Estimated by a model fitted to DFT

* NbGa3(001) [I4/mmm] on a HfB12(100) [Fm-3m] substrate: estimated r²SCAN+rVV10 interfacial work of separation 3.4 J/m²